According to ML-hybrid DFT (HSE06), Al2CrF9 (space group P-3m1, No. 164) has a predicted Eg of 5.79 eV.
At the ML-r2SCAN with hybrid band edges level, the Sr0.8N0.2O1.3–4H-SiC interface (remark: a learned potential made the glass; this method failed a lab check) shows a conduction-edge offset (Sr0.8N0.2O1.3 minus 4H-SiC) of -0.47 eV.
At the ML-DFT (r2SCAN) level, Pd3Pt6Ag (space group P-3m1) shows a ħω_p of 5.88 eV.
At the ML-r2SCAN+rVV10 level, amorphous Hf49In28Al23 oxide (remark: a learned potential made the glass) shows a density of 7.57 g cm⁻³.
According to ML-DFT (r2SCAN), NaCaFe4As4 (space group Cmmm, No. 65) has a ħω_p of 1.38 eV.
At the ML model of a dielectric-dependent hybrid + SOC level, NaNbO3/Ba0.5Sr0.5Zr0.25Hf0.75O3 on KNbO3(001) (remark: this method failed a lab check) shows a conduction band offset ΔEc (positive if lower in NaNbO3) of 2.28 eV.
According to ML-DFT (r2SCAN), MgHf2Co3 (112) (space group P4/mmm, No. 123) has an electron work function of 4.03 eV.
According to ML-r2SCAN+rVV10 with HSE06 band edges, 1L SnO supported on NbS2 (remark: this method failed a lab check) has a Schottky barrier height for electrons of 3.25 eV.
According to ML-hybrid DFT (HSE06), NaAlGeO4 (space group I-4, No. 82) has a predicted Eg of 5.97 eV.
At the ML-r2SCAN+rVV10 with HSE06 band edges level, orthorhombic PdS2(001) deposited on cubic SrTiO3(100) shows a valence band offset ΔEv (positive if lower in SrTiO3) of 1.31 eV.
According to ML-DFT (r2SCAN), the V(In)⁰ defect in Sm4In2O9 (space group P21/c, No. 14) (In-rich) has a formation energy E_f of 6.97 eV.
According to ML-r2SCAN+rVV10, the V(N)⁰ defect in Ca2PaN3 (space group C2/m, No. 12) (N-rich) has a formation energy E_f of 4.14 eV.
At the ML-r2SCAN+rVV10 with HSE06 band edges level, cubic Li2Te(110) deposited on half-Heusler NdPdBi(110) (remark: 4f levels left out) shows a valence band offset ΔEv (positive if lower in NdPdBi) of -2.17 eV.
According to ML-r2SCAN+rVV10, amorphous Si55Na27Zr12Ti6 oxide (remark: a learned potential made the glass) has a formation energy relative to the pure elements of -2.96 eV atom⁻¹.
At the ML-DFT (r2SCAN) level, Nb2Zn3 (space group I4/mmm, No. 139) shows a B0 of 142 GPa.
At the ML-DFT (r2SCAN) level, Au4VNi2Mg (01-1) (space group P-1, No. 2) shows a specific surface energy of 1.20 J/m2.
According to ML-r2SCAN with hybrid band edges, the DyLaO3–Si interface (remark: a learned potential made the glass; this method failed a lab check; 4f levels left out) has a conduction-edge offset (DyLaO3 minus Si) of 1.67 eV.
At the ML-hybrid DFT (HSE06) level, Cs2SnPdF6 (space group Fm-3m) shows a predicted Eg of 2.23 eV.
According to ML-G0W0 with spin-orbit coupling, C3H2N6O2 (space group P212121) has a predicted Eg of 5.95 eV.
According to ML-DFT (r2SCAN), CeO2Ge2 (space group I4/mmm, No. 139) has a ħω_p of 3.10 eV.
At the ML-DFT (r2SCAN) level, Tl2PbAl (space group P4/mmm, No. 123) shows a B0 of 41.0 GPa.
According to ML-DFT (r2SCAN), Ba2Ra7Ti7InF49 (space group I4/mmm, No. 139) has a me* of 28 m_e.
At the ML model of a dielectric-dependent hybrid + SOC level, the BaTi0.75Sn0.25O3/K0.5Ag0.5Ta0.5Sb0.5O3 heterojunction grown on KTaO3(001) (remark: this method failed a lab check) shows a conduction band offset ΔEc (positive if lower in BaSn0.25Ti0.75O3) of 1.02 eV.
According to ML-RPBE, Tl2Mo3O12 (100) (space group Pbcn, No. 60) has a RPBE adsorption energy of O of 3.98 eV.
At the ML-r2SCAN+rVV10 level, P-4m2 InGaAs2(100) [zincblende (110)] on Fm-3m SrS(100) (remark: this method failed a lab check) shows a separation work of 0.40 J/m2.
At the ML-DFT (r2SCAN) level, the V(Se)⁰ defect in Zn3SrSe4 (space group Pmn21, No. 31) (Se-rich) shows a formation energy E_f of 3.45 eV.
According to ML-r2SCAN+rVV10 with HSE06 band edges, 1L α-In2Se3 (tetrahedral In down) supported on CoSi2(110) (remark: this method failed a lab check) has a Schottky barrier height for electrons of 0.42 eV.
According to ML-r2SCAN+rVV10, cubic Cu3Au(100)/trigonal Er2O2Se(01-11) (remark: this method failed a lab check) has a separation work of 1.27 J/m2.
At the ML-DFT (r2SCAN) level, Mg2SnSe4 (space group Fd-3m, No. 227) shows an optical dielectric constant calculated with r2SCAN of 7.30.
At the ML-r2SCAN+rVV10 level, amorphous P55Ge18Te27 (remark: a learned potential made the glass) shows a formation energy relative to the pure elements of 0.13 eV atom⁻¹.
According to ML-DFT (r2SCAN), Tl5PbSi3 (space group P-3m1, No. 164) has a ΔHf of 0.10 eV atom⁻¹.
According to ML-r2SCAN+U, Ba2MnFeO6 (space group Fm-3m, No. 225) has a ħω_p of 2.33 eV.